Machine-learning estimates, not calculations

{"formula": "rutile GeO2", "case": "Br in interstitial configuration [+1]", "xc": "ML-estimated r2SCAN", "energy barrier for diffusion (excluding formation) [eV]": 0.63}